## Sc8As3Te4Se [R-3m]
ML-r2SCAN+rVV10 results
650 nm reflectance: 32.2 %

## Sr2Cu3AgNi4 [P-4m2]
ML-DFT-r2SCAN results
650 nm reflectance: 58.4 %